Predictions of a model fitted to DFT for possibly hypothetical materials (not first-principles results)

Formula & Space group & System & Method & Remark & Result \\
\hline
amorphous Ta64Ti25Ge11 oxide & - & - & ML-r2SCAN+rVV10 & a learned potential made the glass & Young's modulus E 93 GPa \\
Ag₆Mo₂S₇V & Cmmm, No. 65 & - & ML-vdW-DF-cx & - & ΔEf -0.41 eV/atom \\
Ge₂O₆Tc & Pbcn, No. 60 & (1 0 0) facet & ML-r²SCAN & - & E_surf 1.48 J/m² \\
CdN₂ThTm₃ & Pm3̄m, No. 221 & - & ML-GGA-PBEsol & - & bulk modulus B 115 GPa \\
La23FeBa72 & P-6m2 & - & ML-r²SCAN & - & ΔEf 0.02 eV/atom \\
GaY/a-HfSiO₄ & - & - & ML-r²SCAN & a learned potential made the glass; this method failed a lab check & effective work function (EWF) 3.71 eV \\
CMo₂Pt & R3̄m, No. 166 & - & ML-r²SCAN & - & ΔEf -0.14 eV/atom \\
amorphous Si53Ge47 oxynitride with 40% N & - & - & ML-r²SCAN & a learned potential made the glass & total dielectric constant (electronic + ionic) 6.99 \\
B₄MgN₄Zr₅ & P1, No. 1 & - & ML-GGA-PBEsol & - & intrinsic resistivity at 300 K 31.4 μΩ cm \\
BaK₂O₂ & R3̄m, No. 166 & (022̄1) facet, from the bulk band edges & ML-HSE & - & ionisation energy 2.76 eV \\
C5H10N2O2 & P21/c & - & ML-r2SCAN+rVV10 & without LO-TO splitting & highest phonon wavenumber at q = 0 (without LO–TO splitting) 3332 1/cm \\
SeTeZn₂ & Cm, No. 8 & As-for-Se substitution, growth conditions giving the lowest defect formation energy & ML-r2SCAN+rVV10 with HSE06 band edges & further charges may be stable & formation energy with the Fermi level at midgap -0.02 eV \\
TiTaW2C4 & P-3m1 & - & ML-r²SCAN & - & estimated VBM–CBM gap 0.00 eV \\
Na in the Ag matrix (T = 650 K) & - & - & ML-r²SCAN & - & free energy of grain boundary segregation -0.25 eV \\
Au₂CuZr₆ & I4/mmm, No. 139 & - & ML-r²SCAN & - & G-modulus 46.8 GPa \\
Cd3Se2O & Cc & at 300 K & ML-r2SCAN+rVV10 & - & κL (isotopically pure) 2.31 W/m-K \\
Ag₃S₄V & P4̄3m, No. 215 & vanadium self-interstitial & ML-r2SCAN with HSE06 band edges & further charges may be stable & trap level Et − Ev (0/-1) 1.44 eV \\
CTi₂ & I4₁/amd, No. 141 & (1 0 0) facet & ML-r²SCAN & - & ΔE_F* (r2SCAN) -2.81 eV \\
Cl₁₆HgIn₂Rb₂Sc₂ & P1̄, No. 2 & - & ML-r²SCAN & - & ion-clamped dielectric constant (r²SCAN) 3.00 \\
NbPt2 on CdTe(110) & - & - & ML-r²SCAN & - & interfacial energy γ 1.20 J/m² \\
crystalline IrNi on amorphous HfSiO4 with 7 O/nm² between them & - & - & ML-r²SCAN & a learned potential made the glass & work of adhesion Wad for rigid separation 0.92 J/m² \\
AlBi₂Ga₆O₁₈Y₃ & P2/m, No. 10 & - & ML-r²SCAN & - & ΔEf -2.52 eV/atom \\
Gd₂In₃Sn₃ & Pmmm, No. 47 & - & ML-r2SCAN+rVV10 & - & bulk modulus B 64 GPa \\
CaCuGaRh & R3m, No. 160 & - & ML-r²SCAN & - & ΔEf -0.46 eV/atom \\